Machine-learning estimates, not calculations

Compound, Functional, Ideal work of separation (W_sep) [J/m^2]
cubic PbTe(100)/tetragonal CdZnTe₂(100) [zincblende (110)] junction, surrogate r2SCAN+rVV10, 0.29